Compound	Method	Remark	Conduction-edge offset (barrier for electrons) [eV]
a-Ta₀.₈Hf₀.₂O₂.₄/Si gate stack	ML-r²SCAN with hybrid band edges	a learned potential made the glass; this method failed a lab check	0.73
a-CeO₂/InP gate stack	ML-r²SCAN with hybrid band edges	a learned potential made the glass; this method failed a lab check	1.25
a-Al₀.₇B₀.₃O₀.₆N₀.₆/4H-SiC gate stack	ML-r²SCAN with hybrid band edges	a learned potential made the glass; this method failed a lab check	1.10
amorphous Zr0.6Ca0.4O1.6 on monolayer WSe2	ML-r²SCAN with hybrid band edges	a learned potential made the glass; this method failed a lab check	2.31
a-Si₀.₉Sr₀.₁O₁.₉/AlGaAs₂ gate stack	ML-r²SCAN with hybrid band edges	a learned potential made the glass; this method failed a lab check	2.46
a-InTaO₄/4H-SiC gate stack	ML-r²SCAN with hybrid band edges	a learned potential made the glass; this method failed a lab check	-0.61
a-Sn₀.₈Si₀.₂O₁.₂₂N₀.₅₂/GaN gate stack	ML-r²SCAN with hybrid band edges	a learned potential made the glass; this method failed a lab check	-0.36
amorphous Si0.9Ba0.1O1.9 on Ga2AsP	ML-r²SCAN with hybrid band edges	a learned potential made the glass; this method failed a lab check	2.95
amorphous Al0.8Ba0.2O0.85N0.37 on Si	ML-r²SCAN with hybrid band edges	a learned potential made the glass; this method failed a lab check	1.25
a-P₀.₈Ta₀.₂O₂.₅/GaN gate stack	ML-r²SCAN with hybrid band edges	a learned potential made the glass; this method failed a lab check	3.51
amorphous Zn0.6Dy0.4O0.87N0.22 on monolayer MoS2	ML-r²SCAN with hybrid band edges	a learned potential made the glass; this method failed a lab check; 4f levels left out	1.62
a-TiO₁.₇₁N₀.₁₉/InP gate stack	ML-r²SCAN with hybrid band edges	a learned potential made the glass; this method failed a lab check	1.04
a-Hf₀.₉B₀.₁O₁.₄₂N₀.₃₅/4H-SiC gate stack	ML-r²SCAN with hybrid band edges	a learned potential made the glass; this method failed a lab check	0.50
a-Zr₀.₉Ti₀.₁O₁.₂₂N₀.₅₂/Si gate stack	ML-r²SCAN with hybrid band edges	a learned potential made the glass; this method failed a lab check	0.48
a-Ta₀.₆Ti₀.₄O₂.₃/GaN gate stack	ML-r²SCAN with hybrid band edges	a learned potential made the glass; this method failed a lab check	0.97
a-Al₀.₅Ba₀.₅O₀.₉₁N₀.₂₃/GaN gate stack	ML-r²SCAN with hybrid band edges	a learned potential made the glass; this method failed a lab check	1.24
a-HfZrO₄/ML WS₂ gate stack	ML-r²SCAN with hybrid band edges	a learned potential made the glass; this method failed a lab check	1.63
a-Ca₀.₇Lu₀.₃O₁.₁₅/GaN gate stack	ML-r²SCAN with hybrid band edges	a learned potential made the glass; this method failed a lab check	1.11
a-Y₀.₈Sr₀.₂O₁.₂N₀.₁₃/Ga₂AsP gate stack	ML-r²SCAN with hybrid band edges	a learned potential made the glass; this method failed a lab check	1.10
a-Sn₀.₈Zr₀.₂O₂/GaN gate stack	ML-r²SCAN with hybrid band edges	a learned potential made the glass; this method failed a lab check	-0.73
a-Sc₀.₈Al₀.₂O₁.₅/ML MoS₂ gate stack	ML-r²SCAN with hybrid band edges	a learned potential made the glass; this method failed a lab check	2.79
amorphous Si1O0.8N0.8 on InGaSb2	ML-r²SCAN with hybrid band edges	a learned potential made the glass; this method failed a lab check	3.75
a-Ge₂Y₂O₇/ML WSe₂ gate stack	ML-r²SCAN with hybrid band edges	a learned potential made the glass; this method failed a lab check	1.06
a-Ta₀.₈Ge₀.₂O₁.₄₆N₀.₆₃/GaN gate stack	ML-r²SCAN with hybrid band edges	a learned potential made the glass; this method failed a lab check	0.73